- Al1 As2 K3 (P-1, no. 2), substitutional vanadium impurity at the aluminum site: ML-r²SCAN+rVV10 with HSE06 band edges (remark: further charges may be stable) transition level above valence band (+1/0) 0.65 eV
- La1 P1 S1 (Pnma, no. 62), substitutional chlorine impurity at the sulfur site (ClS): ML-DFT-HSE06 (remark: further charges may be stable) transition level above valence band (+1/0) 0.73 eV
- LaCuOS (P4/nmm), F on S's site: ML-DFT-HSE06 (remark: further charges may be stable) transition level above valence band (+1/0) 1.52 eV
- Mg2 O7 V2 (P2$_{1}$/c, no. 14), interstitial hydrogen atom (H$_{\mathrm{i}}$): ML-r²SCAN with HSE06 band edges (remark: further charges may be stable) transition level above valence band (+1/0) 2.90 eV
- Li3 Mg2 O6 Sb1 (C2/m, no. 12), substitutional aluminum impurity at the magnesium site (AlMg): ML-DD-RSH-CAM (remark: further charges may be stable) transition level above valence band (+1/0) 6.89 eV
- O4 Pd1 Se1 (C2/c, no. 15), substitutional carbon impurity at the oxygen site (CO): ML-DFT-HSE06 (remark: further charges may be stable) transition level above valence band (+1/0) 0.70 eV
- F1 Mn1 P1 Sr1 (P4/nmm, no. 129), substitutional silicon impurity at the phosphorus site (SiP): ML-DFT-HSE06 (remark: further charges may be stable) transition level above valence band (+1/0) 0.15 eV
- O2 Si1 (P3$_{2}$21, no. 154), substitutional gold impurity at the silicon site (AuSi): ML-DFT-r2SCAN (remark: further charges may be stable) transition level above valence band (+1/0) 1.69 eV
- Bi1 Ru1 Se1 (P2$_{1}$/c, no. 14), substitutional oxygen impurity at the selenium site (OSe): ML-DFT-HSE06 (remark: further charges may be stable) transition level above valence band (+1/0) 0.32 eV
- Ag1 O7 Sc1 V2 (C2, no. 5), substitutional tungsten impurity at the vanadium site (W$_{\mathrm{V}}$): ML-DD-RSH-CAM (remark: further charges may be stable) transition level above valence band (+1/0) 3.13 eV
- SrLaCuS3 (P3112), S on La's site: ML-DFT-HSE06 (remark: further charges may be stable) transition level above valence band (+1/0) 0.52 eV
- ordered Ta$_{0.5}$Nb$_{0.5}$O$_{2}$ (I4$_{1}$/a, no. 88), oxygen self-interstitial (O$_{\mathrm{i}}$): ML-DD-RSH-CAM (remark: further charges may be stable) transition level above valence band (+1/0) 0.46 eV
- ordered ZnSiAs$_{1.5}$P$_{0.5}$ (C2, no. 5), vacancy on the phosphorus sublattice (VP): ML-DD-RSH-CAM (remark: further charges may be stable) transition level above valence band (+1/0) 0.66 eV
- ordered In$_{0.5}$Al$_{0.5}$As (P-4m2, no. 115), substitutional platinum impurity at the aluminum site (PtAl): ML-DFT-HSE06 (remark: further charges may be stable) transition level above valence band (+1/0) 0.35 eV
- Cu1 In1 O2 (P6$_{3}$/mmc, no. 194), substitutional gallium impurity at the indium site (GaIn): ML-r²SCAN with HSE06 band edges (remark: further charges may be stable) transition level above valence band (+1/0) 0.06 eV
- Ba1 Ce1 Cr1 N4 (P2$_{1}$/m, no. 11), vacancy on the nitrogen sublattice (VN): ML-DFT-HSE06 (remark: further charges may be stable) transition level above valence band (+1/0) 1.74 eV
- Mg3ZnO4 (P-43m), Al on Zn's site: ML-r²SCAN with HSE06 band edges (remark: further charges may be stable) transition level above valence band (+1/0) 4.31 eV
- Sr6Hf2GeO12 (Cc), O vacancy: ML-r²SCAN with HSE06 band edges (remark: further charges may be stable) transition level above valence band (+1/0) 3.45 eV
- Ag1 Ba1 S3 Sc1 (P2$_{1}$/m, no. 11), scandium on the barium site (ScBa): ML-DFT-HSE06 (remark: further charges may be stable) transition level above valence band (+1/0) 1.62 eV
- ordered MgSiAs$_{0.5}$P$_{1.5}$ (C2, no. 5), substitutional oxygen impurity at the arsenic site (OAs): ML-DFT-HSE06 (remark: further charges may be stable) transition level above valence band (+1/0) 1.05 eV
- As2 Cs1 Se3 (Pnma, no. 62), substitutional iodine impurity at the selenium site (ISe): ML-r²SCAN+rVV10 with HSE06 band edges (remark: further charges may be stable) transition level above valence band (+1/0) 1.28 eV
- palmierite-type Ba$_{3}$V$_{2}$O$_{8}$, interstitial hydrogen atom (H$_{\mathrm{i}}$): ML-DFT-HSE06 (remark: further charges may be stable) transition level above valence band (+1/0) 3.72 eV
- Ra1 Se3 (P-42$_{1}$m, no. 113), substitutional bromine impurity at the selenium site (BrSe): ML-DFT-HSE06 (remark: further charges may be stable) transition level above valence band (+1/0) 0.77 eV
- Ca2 O8 Zr3 (C2/m, no. 12), oxygen self-interstitial (O$_{\mathrm{i}}$): ML-r²SCAN with HSE06 band edges (remark: further charges may be stable) transition level above valence band (+1/0) 1.10 eV